# Values estimated by a neural network (not calculations)

| crystal | symmetry | functional | remark | result |
|---|---|---|---|---|
| ZrNd₂N₂Te₂ | I4/mmm, No. 139 | ML-r²SCAN | 4f levels left out | predicted bandgap 0.72 eV |
| Bi₃Pd/a-ZrO₂ interface | - | ML-r²SCAN | a learned potential made the glass | unrelaxed work of separation 0.14 J/m² |
| SnAu₄Sc | C2/m, No. 12 | ML-r²SCAN | - | ω_p 4.63 eV |
| amorphous Zr37Zn24Au22Si17 oxide | - | ML-r2SCAN+rVV10 | a learned potential made the glass | ΔE_form -2.67 eV atom⁻¹ |